Approximate values from a learned model for real and hypothetical materials

ML-r2SCAN+rVV10 with HSE06 band edges run on tetragonal SrMoO4(101)/trirutile Bi2MgO6(110) heterointerface finished: valence band offset ΔEv (positive if lower in the substrate) = 0.00 eV
ML-r2SCAN+rVV10 run on BaAg4As3 in P4/mmm, no. 123, neutral v_Ba, Ba-rich regime finished: energy of formation = 4.37 eV
ML-r2SCAN run on Pd3Tc on amorphous ZrO2 (remark: a learned potential made the glass; this method failed a lab check) finished: effective work function (EWF) = 4.63 eV
ML-r2SCAN+rVV10 run on Fd-3m HfW2(100) on Fm-3m Cu(100), fit 2 (remark: this method failed a lab check) finished: work of separation (WoS) = 4.05 J m⁻²
ML-r2SCAN run on Mg6RuSn in Pm-3, no. 200, (211) surface plane finished: specific surface energy = 0.91 J m⁻²
ML-DD-RSH-CAM run on MgZn7O8 in Cm, no. 8, H_i (remark: further charges may be stable) finished: (1+/0) level relative to the valence band maximum = 4.18 eV
ML-r2SCAN, quasi-harmonic to first order run on Ti3MnNb6Si4C4 in R3m, no. 160 finished: mean linear thermal expansion coefficient at room temperature from r2SCAN = 6.5 ppm/K
ML-r2SCAN run on Sc4MgIn3 in P4/mmm, no. 123, (111) surface plane finished: specific surface energy = 1.20 J m⁻²
ML-r2SCAN+rVV10 run on fcc Al(100) grown on cubic SrTiO3(110) (remark: this method failed a lab check) finished: work of separation (WoS) = 1.36 J m⁻²
ML-r2SCAN with HSE06 band edges run on ZnBeSi2N4 in I-4, no. 82, Al_Si, at the allowed chemical potentials that minimize its formation energy (remark: further charges may be stable) finished: formation energy (EF = Eg/2) = 0.96 eV
an ML model of the study of adsorption in HSE06 (starting from r2SCAN+rVV10's structures) run on Sn5TeS4 in Cc, no. 9, (13-3) surface plane finished: E_ads of CO (HSE06) = -0.08 eV
ML-r2SCAN+U run on Sn3Nb(PO4)6 in P1, no. 1 finished: effective mass of a hole (m*h) = 18.3 m_e
ML-r2SCAN run on OSn12C12 in P3m1, no. 156, (10-12) surface plane finished: specific surface energy = 1.37 J m⁻²
ML-r2SCAN+rVV10 with HSE06 band edges run on P4/mmm MnPt(001) on Fm-3m CaS(100) (remark: this method failed a lab check) finished: Schottky barrier to the conduction band = 0.93 eV
ML-r2SCAN+rVV10 run on CdZr(AsO4)2 in C2/m, no. 12, (310) surface plane finished: VBM depth below vacuum = 7.73 eV
ML-r2SCAN run on BaCaTi2O6 in I4mm, no. 107, neutral v_Ca, Ca-rich regime finished: energy of formation = 9.08 eV
ML-r2SCAN with HSE06 band edges run on SnO2 in Pbcn, Cl on O's site, in the growth that favours it most (remark: further charges may be stable) finished: formation energy (EF = Eg/2) = 0.94 eV
ML-r2SCAN run on a-SiO2/(Te,P)Ox/a-HfO2 (Te:P = 75:25 in the interlayer) (remark: a learned potential made the glass; this method failed a lab check; the HfO2 is largely crystalline) finished: threshold-voltage change (ΔVTH) = -0.915 V
ML-r2SCAN+rVV10 run on In(101) on Ta2B(101) (CuAl2 structure) (remark: this method failed a lab check) finished: interfacial cleavage energy = 2.88 J m⁻²
ML-r2SCAN+rVV10 on a learned potential's paths run on Ba2Bi3 in Immm, no. 71, Bi vacancy hopping, path: the easiest finished: activation energy for migration = 0.39 eV
ML-r2SCAN with HSE06 band edges run on CaB2Se4 in Fddd, B vacancy, in the growth that favours it most (remark: further charges may be stable) finished: formation energy (EF = Eg/2) = 1.12 eV
ML-r2SCAN with HSE06 band edges run on In2AsP(110)–Ta3B4 interface (remark: this method failed a lab check) finished: Schottky barrier to the conduction band = -0.14 eV
ML-r2SCAN run on SiGe(110)–VNi2Ga interface finished: interfacial energy per unit area (γ_int) = 0.40 J m⁻²
ML-r2SCAN+rVV10 with HSE06 band edges run on PdBi2/monolayer SnO contact (remark: this method failed a lab check) finished: Schottky barrier to the conduction band = 1.54 eV
ML-r2SCAN run on PtAu in R-3m, no. 166, (10-11) surface plane finished: specific surface energy = 1.46 J m⁻²
ML-r2SCAN run on TaBi2Pt6O12 in Pnma, (101) surface finished: specific surface energy = 0.93 J m⁻²
ML-r2SCAN+rVV10 run on Ca2Sn3Si3O11 in P-6 finished: formation energy = -2.63 eV atom⁻¹
ML-r2SCAN run on Ni16Sn8Ir7C in Fmm2, no. 42 finished: formation energy = -0.08 eV atom⁻¹
ML-r2SCAN run on Sc2AlIr2 in Cmmm, no. 65 finished: predicted Eg = 0.00 eV
ML-r2SCAN run on InGaP2(110)–NbCr2 interface finished: interfacial energy per unit area (γ_int) = 0.37 J m⁻²
ML-r2SCAN run on LaBO3 in R-3c finished: formation energy = -3.31 eV atom⁻¹
ML-r2SCAN+rVV10 run on ZnMn4Se8 in F-43m, neutral Se vacancy, Se-rich finished: energy of formation = 1.36 eV